Approximate values from a learned model (not simulated directly):

When SrWN3 (No. 12) is calculated with ML-r2SCAN shifted to the HSE06 gap, the 589 nm absorption coefficient due to k-conserving transitions is 1.3 per μm.